ML-r2SCAN with HSE06's shift gives a-S$_{48}$Ge$_{38}$Si$_{14}$ (remark: a learned potential made the glass; this method failed a lab check) an estimated Tauc gap of 1.0 eV.
ML-r2SCAN with HSE06's shift predicts that amorphous B oxynitride with 50% N (remark: a learned potential made the glass; this method failed a lab check) has an estimated Tauc gap of 5.1 eV.
ML-r2SCAN with HSE06's shift gives a-SiO$_{2}$-CaO-Al$_{2}$O$_{3}$ (molar ratio 63.5:32.3:4.2) (remark: a learned potential made the glass; this method failed a lab check) an estimated Tauc gap of 6.6 eV.
ML-r2SCAN with HSE06's shift predicts that amorphous As24Te53Se23 (remark: a learned potential made the glass; this method failed a lab check) has an estimated Tauc gap of 0.8 eV.